ML estimates (not calculations).

ML-r2SCAN with HSE06 band edges run on 4H-SiC(000-1) with a Pd2Si overlayer (remark: this method failed a lab check) finished: ΦBn = 1.3 eV
ML-r2SCAN with HSE06 band edges run on α-Ga2O3(11-20) with a ScCu2Ga overlayer (remark: this method failed a lab check) finished: ΦBn = 0.4 eV
ML-r2SCAN with HSE06 band edges run on Si(110) with a ZrNi3 overlayer, with segregated Te (remark: this method failed a lab check) finished: ΦBn = 0.3 eV
ML-r2SCAN with HSE06 band edges run on CaSi on O-terminated diamond(110) (remark: this method failed a lab check) finished: ΦBn = 2.2 eV
ML-r2SCAN with HSE06 band edges run on InAs(110) with a TaCo2Ga overlayer (remark: this method failed a lab check) finished: ΦBn = -0.5 eV
ML-r2SCAN with HSE06 band edges run on CdTe(001) with a HfNi2Si2 overlayer (remark: this method failed a lab check) finished: ΦBn = 0.6 eV
ML-r2SCAN with HSE06 band edges run on ZrIr3 on InGaAs2(110) (remark: this method failed a lab check) finished: ΦBn = -0.1 eV
ML-r2SCAN with HSE06 band edges run on Ga2AsSb(110) with a CuAl2 overlayer (remark: this method failed a lab check) finished: ΦBn = 0.1 eV
ML-r2SCAN with HSE06 band edges run on Mo on 4H-SiC(0001) (remark: this method failed a lab check) finished: ΦBn = 1.1 eV
ML-r2SCAN with HSE06 band edges run on SiGe(100) with a TiPdGe overlayer (remark: this method failed a lab check) finished: ΦBn = 0.6 eV
ML-r2SCAN with HSE06 band edges run on H-terminated diamond(100) with a Ni3B overlayer (remark: this method failed a lab check) finished: ΦBn = 4.8 eV
ML-r2SCAN with HSE06 band edges run on InAlAs2(110) with a LaRh3 overlayer (remark: this method failed a lab check) finished: ΦBn = 0.5 eV
ML-r2SCAN with HSE06 band edges run on GaP(110) with a CaSi overlayer (remark: this method failed a lab check) finished: ΦBn = 1.1 eV
ML-r2SCAN with HSE06 band edges run on GaN(0001) with an YB12 overlayer (remark: this method failed a lab check) finished: ΦBn = 1.3 eV
ML-r2SCAN with HSE06 band edges run on LaRh3 on c-BN(110) (remark: this method failed a lab check) finished: ΦBn = 2.3 eV
ML-r2SCAN with HSE06 band edges run on AlGaSb2(001) with a ZrNi2Ga overlayer (remark: this method failed a lab check) finished: ΦBn = 0.4 eV
ML-r2SCAN with HSE06 band edges run on SiGe(110) with a RuO2 overlayer (remark: this method failed a lab check) finished: ΦBn = 0.6 eV
ML-r2SCAN with HSE06 band edges run on InGaAs2(001) with a Rh2Sb overlayer (remark: this method failed a lab check) finished: ΦBn = 0.0 eV
ML-r2SCAN with HSE06 band edges run on GaN(0001) with a TaCr2 overlayer (remark: this method failed a lab check) finished: ΦBn = 0.6 eV
ML-r2SCAN with HSE06 band edges run on ZnO(0001) with a TiNi2Ga overlayer (remark: this method failed a lab check) finished: ΦBn = -0.8 eV
ML-r2SCAN with HSE06 band edges run on ZnS(001) with a LaPt5 overlayer (remark: this method failed a lab check) finished: ΦBn = 1.4 eV
ML-r2SCAN with HSE06 band edges run on Ge(110) with a LaZn5 overlayer (remark: this method failed a lab check) finished: ΦBn = 0.5 eV
ML-r2SCAN with HSE06 band edges run on 6H-SiC(0001) with a TaS2 overlayer (remark: this method failed a lab check) finished: ΦBn = 0.0 eV
ML-r2SCAN with HSE06 band edges run on 4H-SiC(000-1) with a MoIr overlayer (remark: this method failed a lab check) finished: ΦBn = 1.1 eV
ML-r2SCAN with HSE06 band edges run on H-terminated diamond(111) with a ReO3 overlayer (remark: this method failed a lab check) finished: ΦBn = 4.8 eV
ML-r2SCAN with HSE06 band edges run on GaP(100) with a Ni3Sn4 overlayer (remark: this method failed a lab check) finished: ΦBn = 1.3 eV
ML-r2SCAN with HSE06 band edges run on β-Ga2O3(010) with a TiB overlayer (remark: this method failed a lab check) finished: ΦBn = 0.1 eV
ML-r2SCAN with HSE06 band edges run on 6H-SiC(0001) with an YNi overlayer (remark: this method failed a lab check) finished: ΦBn = 0.9 eV
ML-r2SCAN with HSE06 band edges run on InGaP2(001) with a ScIr overlayer (remark: this method failed a lab check) finished: ΦBn = 0.6 eV
ML-r2SCAN with HSE06 band edges run on AlN(000-1) with a VIr overlayer (remark: this method failed a lab check) finished: ΦBn = 2.0 eV
ML-r2SCAN with HSE06 band edges run on 4H-SiC(0001) with a MgAg overlayer (remark: this method failed a lab check) finished: ΦBn = 1.4 eV
ML-r2SCAN with HSE06 band edges run on ZnO(10-10) with a TiNi3 overlayer (remark: this method failed a lab check) finished: ΦBn = -0.2 eV